1. a-Te-Sb-Se (33 at.% Sb and 30 at.% Se, balance Te): ML-r²SCAN+rVV10 (remark: a learned potential made the glass) Young's modulus E 20 GPa
2. a-C:H (4 at.% H, 3.050 g/cc): ML-r²SCAN+rVV10 (remark: a learned potential made the glass) Young's modulus E 678 GPa
3. amorphous Ge45Al55: ML-r²SCAN (remark: a learned potential made the glass; the modulus is about 15% above a fully relaxed glass's) Young's modulus E 87 GPa
4. amorphous Ta58Al24Ge18 oxide: ML-r²SCAN+rVV10 (remark: a learned potential made the glass) Young's modulus E 90 GPa
5. a-Te-Sb-As (36 at.% Sb and 22 at.% As, balance Te): ML-r²SCAN+rVV10 (remark: a learned potential made the glass) Young's modulus E 23 GPa
6. amorphous Si62Y13Zr13Fe12 oxide: ML-r²SCAN+rVV10 (remark: a learned potential made the glass) Young's modulus E 76 GPa
7. amorphous Si64La36 oxynitride with 65% N: ML-r²SCAN+rVV10 (remark: a learned potential made the glass) Young's modulus E 122 GPa
8. a-Si–Al–Ti–Zn–O (27.8 at.% Si, 4.1 at.% Al, 1.4 at.% Ti, 1 at.% Zn and 65.6 at.% O): ML-r²SCAN+rVV10 (remark: a learned potential made the glass) Young's modulus E 68 GPa
9. amorphous Mn44Hf39Ta17 oxide: ML-r²SCAN+rVV10 (remark: a learned potential made the glass) Young's modulus E 84 GPa
10. Co-Fe-Zr amorphous alloy (28 at.% Fe and 20 at.% Zr, balance Co): ML-r²SCAN (remark: a learned potential made the glass; the modulus is about 15% above a fully relaxed glass's) Young's modulus E 132 GPa
11. amorphous barium niobium phosphorus oxide (Nb/(Ba+Nb+P) = 0.32, P/(Ba+Nb+P) = 0.22): ML-r²SCAN+rVV10 (remark: a learned potential made the glass) Young's modulus E 44 GPa
12. Co-B-Fe amorphous alloy (7 at.% B and 7 at.% Fe, balance Co): ML-r²SCAN (remark: a learned potential made the glass; the modulus is about 15% above a fully relaxed glass's) Young's modulus E 158 GPa
13. amorphous niobium zirconium oxide (Nb₀.₉₄Zr₀.₀₆O₂.₄₇): ML-r²SCAN+rVV10 (remark: a learned potential made the glass) Young's modulus E 67 GPa
14. Ta-P-Sr amorphous alloy (14 at.% P and 5 at.% Sr, balance Ta): ML-r²SCAN (remark: a learned potential made the glass; the modulus is about 15% above a fully relaxed glass's) Young's modulus E 139 GPa
15. a-Sb-As-Te (27 at.% As and 22 at.% Te, balance Sb): ML-r²SCAN+rVV10 (remark: a learned potential made the glass) Young's modulus E 28 GPa
16. amorphous Hf83Ga17 oxide: ML-r²SCAN+rVV10 (remark: a learned potential made the glass) Young's modulus E 146 GPa